Output of a DFT surrogate.

## InYCl$_6$ (P2$_1$/c, monoclinic)
ML-r2SCAN+rVV10 results
B$_0$: 17.1 GPa

## Sc$_2$VN$_3$ (Immm, orthorhombic)
ML-DFT-PBEsol results
B$_0$: 242 GPa